Machine-learning estimates, not calculations

With ML-HSE06, we obtain for a carbon–lithium defect pair (C_O–Li_Hf) in monoclinic hafnium dioxide in P21/c a binding energy of the complex (> 0 is attractive) for Fermi energy at the conduction band edge of -1.92 eV.
With ML-HSE06, we obtain for Mg on Si's site next to interstitial Cr in 4H-SiC in P63mc (remark: shallow levels aren't counted) an ε(1+/0) − Ev of 0.55 eV.